{"compound": "Rh", "space_group": "P63/mmc", "system": "(0001) surface", "method": "ML-RPBE", "CO adsorption energy (RPBE) [eV]": -1.73}
{"compound": "Ni₃B/6H-SiC(0001) interface", "method": "ML-DFT-r2SCAN", "interface energy per unit area [J/m²]": 1.48}
{"compound": "O8 Si3 Zn2", "space_group": "P6₃mc, #186", "method": "ML-r2SCANh", "static relative permittivity": 8.9}
{"compound": "glassy Si-Al-Ti-O (cation ratio Si:Al:Ti = 59:32:9)", "method": "ML-DFT-r2SCAN", "remark": "a learned potential made the glass", "predicted gap with tail states [eV]": 3.20}
{"compound": "Hf2 N4 Sn1", "space_group": "P3̄m1, #164", "system": "neutral N monovacancy, N-rich growth conditions", "method": "ML-DFT-r2SCAN", "defect formation energy [eV]": 1.56}
{"compound": "glassy germanium-arsenic-tellurium (5 at.% Ge, 4 at.% As and 91 at.% Te)", "method": "an ML model of a learned potential", "density ρ [g/cm3]": 5.73}
{"compound": "LaNi2Sb2", "space_group": "P6mm", "method": "ML-DFT-r2SCAN", "B0 [GPa]": 94}